Estimates, from a fitted model

The room-temperature ML-estimated elastic constant C33 of F2 comes to 12 GPa.
Specification: ML-estimated work function φ of W3Ge, 4.48 electron volts
What's the ML-estimated forbidden gap of Ag0.8Cu0.2Br? It's 2.43 eV.
The ML-estimated Debye temperature Θ_D of W3Ge6.86Ga0.14 is 378 K.
Note that the room-temperature ML-estimated E_g^dir of ZnSb2Te3Se is 0.82 eV.
Table 1. Selected properties of Rb2Si2Pd. ML-estimated highest optical mode frequency: 20.2 THz
In CuAs2Pd, ML-estimated atomic volume is 18.8 Å³.
Y3Te7SiAg's ML-estimated band gap is 1.21 eV.